crystal	functional	remark	predicted optical band gap (Tauc) [eV]
Mg0.48Al0.46B0.06O0.46N0.54 glass	ML-r²SCAN with HSE06's shift	a learned potential made the glass; this method failed a lab check	3.51
Sb14Se30S56 glass (at.%)	ML-r²SCAN with HSE06's shift	a learned potential made the glass; this method failed a lab check	1.66